Machine-learning estimates, not calculations

crystal  functional  remark  work per unit area to separate the interface into two free surfaces [J/m²]
Pmmn Cu3Al(100) on I4/mmm Pa(101)  ML-estimated r²SCAN+rVV10  -  3.29
BaH2(001) grown on La4O4Se3(100)  ML-estimated r²SCAN+rVV10  -  0.72
LuMg(110) grown on ZnTe(110)  ML-estimated r²SCAN+rVV10  this method failed a lab check: work of separation  1.62
MnIr(112) grown on Ta2C(0001)  ML-estimated r²SCAN+rVV10  -  4.91